- a-Ge₀.₃₈Al₀.₃₇Hf₀.₂₅O₀.₇₂₆N₀.₇₂₆: ML-r2SCAN+rVV10 (remark: a learned potential made the glass) formation energy -1.89 eV/atom
- V6In6Ag25Rh3 (P-62m): ML-DFT-r2SCAN predicted band gap 0.00 eV
- amorphous Ti56S44 oxynitride with 14% N: ML-DFT-r2SCAN (remark: a learned potential made the glass) formation energy -2.28 eV/atom
- PtSn/F-terminated diamond (111) interface: ML-DFT-r2SCAN interface energy -4.69 J/m²
- ordered GaSe₀.₇₅S₀.₂₅ (P2₁/m), temperature: 300: ML-r2SCAN+rVV10 mean lattice thermal conductivity with one isotope of each element at 300 K by the Boltzmann equation in r2SCAN 13.1 W/(m K)
- a-Ta₀.₃₈Si₀.₃₅Mg₀.₂₇O₁.₅₉₄N₀.₂₁₇: ML-r2SCAN with HSE06's shift (remark: a learned potential made the glass; this method failed a lab check) predicted Tauc gap 4.43 eV
- calcium zirconate/LaIn₀.₅Al₀.₅O₃ heterostructure, strained to Sr₀.₅Pb₀.₅ZrO₃ (001): an ML model of a dielectric-dependent hybrid+SOC (remark: this method failed a lab check) hole barrier from the first layer into the second -0.41 eV
- LaCrSeO₆ (P-31c), at a temperature of 300 K: ML-r2SCAN+U isotopically pure lattice thermal conductivity 7.5 W/(m K)
- monolayer MoTe2 on Ag(111): ML-r2SCAN+rVV10 unrelaxed work of separation 0.78 J/m²
- Ba₂IrAgH₆ (Cm): ML-DFT-r2SCAN electron effective mass 0.67 electron masses
- GeS₂ (Cmmm), point defect S_{Ge}: ML-DD-RSH-CAM (remark: further charges may be stable) transition level above valence band (+1/0) 1.27 eV
- Fe2Pd8Te (C2/m), (001) surface: ML-RPBE adsorption energy of OH by RPBE 0.80 eV
- amorphous Si26Se74: ML-DFT-HSE06 (remark: a learned potential made the glass) predicted gap without tail states 2.79 eV
- NaAgInAlSe₄ (I-4), (1 1 0) surface plane: ML-r2SCAN+rVV10 surface energy 0.54 J/m²
- Cu₃Au (111) coating on lanthanum oxybromide (001): ML-r2SCAN+rVV10 with HSE06 band edges electron barrier 1.72 eV
- a-Si₃₃Te₁₂Se₅₅: ML-r2SCAN with HSE06's shift (remark: a learned potential made the glass; this method failed a lab check) predicted Tauc gap 2.10 eV
- a-Ge₁₈Se₅₅S₂₇: ML-r2SCAN with HSE06's shift (remark: a learned potential made the glass; this method failed a lab check) predicted Tauc gap 1.90 eV
- cubic platinum (100)/cubic rubidium hexachloroplatinate (111) stack: ML-r2SCAN+rVV10 with HSE06 band edges (remark: this method failed a lab check) electron barrier 0.52 eV
- crystalline Ta₃AlN₄ gate on a-ZrO₂: ML-DFT-r2SCAN (remark: a learned potential made the glass) unrelaxed work of separation 2.29 J/m²
- tungsten/O-terminated diamond (110) interface: ML-r2SCAN with HSE06 band edges (remark: this method failed a lab check) electron barrier 3.18 eV
- KMoO₃(OH) (P-1): ML-DFT-r2SCAN static dielectric constant 5.85
- a-(Al₂O₃)₀.₇₅(P₂O₅)₀.₁₅(La₂O₃)₀.₁: ML-DFT-r2SCAN (remark: a learned potential made the glass) static dielectric constant 9.0
- CaZr(VO4)2 (I-4m2), at 300 K: ML-r2SCAN+U isotopically pure lattice thermal conductivity 5.7 W/(m K)
- amorphous Ta74Na17La9 oxide: ML-r2SCAN+rVV10 (remark: a learned potential made the glass) density 7.08 g/cm³